Predictions of a model fitted to DFT for materials that may not exist (not first-principles results)

ML-r²SCAN+rVV10 predicts that a Cs4CaMgBr8(010) slab [Pmm2, orthorhombic] has a surface formation energy of 0.22 J/m2.